Values estimated by a neural network for materials that may not exist (not first-principles results)

formula; method; remark; gravimetric density [g/cc]
As-Sb-B glass (41 at.% Sb and 5 at.% B, balance As); ML-r2SCAN+rVV10; a learned potential made the glass; 5.48